Machine-learning estimates, not calculations

crystal & theory & remark & work of separation [J/m²] \\
\hline
R-3m PdCoO2(01-15) on P-3m1 PtTe2(0001) & ML-estimated r2SCAN+rVV10 & - & 1.62 \\
Fm-3m CoSi2(110) on R-3m NaN3(01-12) & ML-estimated r2SCAN+rVV10 & this method failed a lab check: work of separation & 0.46 \\
Be(0001)/CuAl2-structured Ta$_{2}$B(101) interface & ML-estimated r2SCAN+rVV10 & this method has passed no lab check, and failed one on pairs that react & 3.96 \\
Fm-3m Co(111) on Pa-3 RuTe2(111) & ML-estimated r2SCAN+rVV10 & this method failed a lab check: work of separation & 2.15 \\
P4/nmm LaOF(101)/P$\bar{3}$m1 MgI$_{2}$(0001) interface & ML-estimated r2SCAN+rVV10 & - & 0.31 \\
Pbam Y$_{4}$C$_{5}$(010)/P$\bar{3}$m1 Ni$_{2}$In$_{3}$(10$\bar{1}$0) interface & ML-estimated r2SCAN+rVV10 & - & 2.14 \\
Fm-3m CoSi2(111) on Pm-3m LaMg(110) & ML-estimated r2SCAN+rVV10 & - & 2.95 \\
Fe(110)/B-type pentoxide-structured Ta$_{2}$O$_{5}$(111) interface & ML-estimated r2SCAN+rVV10 & this method failed a lab check: a work of adhesion's change between two substrates & 1.55 \\
Cmcm NbB(010)/P6$_{3}$/mmc Al$_{5}$C$_{3}$N(0001) interface & ML-estimated r2SCAN+rVV10 & this method failed a lab check: work of separation & 2.27 \\
Ce(001) on MoN(10−11) (δ-MoN structure) & ML-estimated r2SCAN+rVV10 & this method has passed no lab check, and failed one on pairs that react & 3.59 \\
Pm$\bar{3}$m RuAl(110)/P6$_{3}$/mmc SrAgP(10$\bar{1}$4) interface & ML-estimated r2SCAN+rVV10 & this method failed a lab check: work of separation & 2.17 \\
Fm$\bar{3}$m ThN(100)/P$\bar{4}$m2 InGaAs$_{2}$(100) [zincblende (110)] interface & ML-estimated r2SCAN+rVV10 & this method failed a lab check: work of separation & 1.43 \\
I41/amd Sn(100) on Cmcm ZrSi2(021) & ML-estimated r2SCAN+rVV10 & - & 1.35 \\
Cmcm CaAg(010) on Fm-3m Co2FeAl(110) & ML-estimated r2SCAN+rVV10 & - & 2.23 \\
P$\bar{6}$2m CaAgAs(10$\bar{1}$0)/P$\bar{3}$m1 MgCl$_{2}$(0001) interface & ML-estimated r2SCAN+rVV10 & - & 0.32 \\
Pm$\bar{3}$m HfIr$_{3}$(111)/Fm$\bar{3}$m Pd(111) interface & ML-estimated r2SCAN+rVV10 & - & 4.95 \\
Pmmn Ag$_{3}$Sn(001)/C2/m As$_{2}$Te$_{3}$(001) interface & ML-estimated r2SCAN+rVV10 & this method failed a lab check: work of separation & 0.65 \\
Ta(110) on CaSnO3(001) (orthorhombic perovskite structure) & ML-estimated r2SCAN+rVV10 & this method failed a lab check: a work of adhesion's change between two substrates & 4.23 \\
P6/mmm ZrB$_{2}$(10$\bar{1}$1)/C2/m CuNbO$_{3}$(021) interface & ML-estimated r2SCAN+rVV10 & this method failed a lab check: work of separation & 2.33 \\
Im$\bar{3}$m W(110)/F$\bar{4}$3m BAs(111)B interface & ML-estimated r2SCAN+rVV10 & this method failed a lab check: work of separation & 3.16 \\
Fm-3m RbBr(100) on Fm-3m SrF2(110) & ML-estimated r2SCAN+rVV10 & - & 0.27 \\
Pm$\bar{3}$m RuAl(110)/F$\bar{4}$3m SiC(110) interface & ML-estimated r2SCAN+rVV10 & this method failed a lab check: work of separation & 4.26 \\
I4/mmm Tb$_{2}$O$_{2}$Te(103)/R$\bar{3}$m Bi$_{2}$GeTe$_{4}$(0001) interface & ML-estimated r2SCAN+rVV10 & - & 0.38 \\
Pbca HfO$_{2}$(010)/R$\bar{3}$c CaCO$_{3}$(10$\bar{1}$4) interface & ML-estimated r2SCAN+rVV10 & - & 1.33 \\
P6$_{3}$/mmc Hf(0001)/Pm$\bar{3}$m ErMg(110) interface & ML-estimated r2SCAN+rVV10 & - & 2.79 \\
P-3m1 CaMg2Sb2(0001) on Fm-3m K2Pt(111) & ML-estimated r2SCAN+rVV10 & - & 0.64 \\
Fm$\bar{3}$m TiN(100)/R3c Ag$_{3}$AsS$_{3}$(11$\bar{2}$0) interface & ML-estimated r2SCAN+rVV10 & this method failed a lab check: work of separation & 0.89 \\
Im$\bar{3}$m W(100)/P6$_{3}$/mmc BaAgSb(10$\bar{1}$2) interface & ML-estimated r2SCAN+rVV10 & this method failed a lab check: work of separation & 2.13 \\
Fd-3m Bi2Ru2O7(111) on P-3m1 HfSe2(0001) & ML-estimated r2SCAN+rVV10 & this method failed a lab check: work of separation & 0.73 \\
Immm V$_{3}$B$_{4}$(001)/R$\bar{3}$m B$_{6}$As(10$\bar{1}$1) interface & ML-estimated r2SCAN+rVV10 & this method failed a lab check: work of separation & 3.13 \\
P$\bar{3}$m1 Co$_{2}$AlSi$_{2}$(0001)/P$\bar{3}$1c Ti$_{3}$O(0001) interface & ML-estimated r2SCAN+rVV10 & - & 4.43 \\
Fm$\bar{3}$m Pt(100)/P4/mmm CuAu(110) interface & ML-estimated r2SCAN+rVV10 & - & 3.68 \\